README: all listed values are machine-learned estimates of what the stated method would give and should not be cited as calculations or measurements. Some random noise has been added.

In the ML-predicted HSE06 description of substitutional Co and Ca occupying one C site on neighbouring sites in C, the association energy (energy released on pairing, with all species neutral) is 1.2 eV.
For the defect binding energy (pair and separate parts all uncharged, positive means bound) of β-Si3N4 with the Fe-on-Si substitution sitting right next to substitutional Mg on the Si site, ML-predicted HSE06 yields 1.47 eV.
Note that the ML-predicted HSE06 pair stabilization energy (energy saved by combining two neutral defects into a neutral complex) for interstitial W and one Mo atom in place of a host B atom in adjacent positions in the bulk hexagonal BN lattice is 1.6 eV.
For a single N interstitial in the first coordination shell of Sb on the As sublattice in AlAs (F-43m), the pair binding strength (energy by which the neutral pair lies below its separate neutral constituents) at the ML-predicted HSE06 level of theory is 0.6 eV.
Evaluating the pair binding energy (energy of the isolated neutral defects minus that of the neutral pair) for zinc-blende GaSb with the As-on-Sb substitution sitting right next to a vacant Ga site with ML-predicted HSE06 gives 0.1 eV.
Here the defect-pair binding energy (all species neutral, positive for attraction) for the nearest-neighbour configuration of the Pd-on-Sn substitution and the O monovacancy in SnO2 (P42/mnm) is given by ML-predicted HSE06 as 2.8 eV.
With exchange and correlation described by ML-predicted HSE06, the neutral-state binding energy for the Te_O substitutional defect next to Ag occupying one Y site in bixbyite Y2O3 is about 3.07 eV.
We report the ML-predicted HSE06 neutral-pair binding energy for the nearest-neighbour pair of Pd substituting for W and the As-on-Se substitution in monolayer WSe2 as 1.0 eV.
System: a single La atom replacing Mo with Sb on the S sublattice as its nearest neighbour in MoS2 (P63/mmc); functional: ML-predicted HSE06; binding energy (energy released when two neutral defects form a neutral pair): 0.4 eV.
We report the ML-predicted HSE06 defect-pair binding energy (all species neutral, positive for attraction) for the 1NN complex of one Hf atom in an interstitial position with Zr at a site normally held by Zn in ZnS as 1.0 eV.
Going by ML-predicted HSE06, the neutral-state binding energy for the N_O substitutional defect with one Y atom in place of a host Sn atom as its nearest neighbour in SnO should be about 0.12 eV.
Our ML-predicted HSE06 estimate of the defect-pair binding energy for ZnO (P63mc) with substitutional Y on the Zn site sitting right next to the C_O substitutional defect (remark: all defects neutral) is 1.2 eV.
Our ML-predicted HSE06 estimate of the defect-pair binding energy for a complex of the Pt-on-Ga substitution and H on the N sublattice at nearest-neighbour separation in wurtzite GaN (remark: all defects neutral) is 2.82 eV.
